Estimates, from a fitted model

Ba2Zn0.2B2Se1.56S3.64 is characterized by an ML-estimated band gap of 3.05 eV.

Ag10Fe3AsSe12 is characterized by an ML-estimated coefficient of thermal conductivity of 0.471 W/(m K).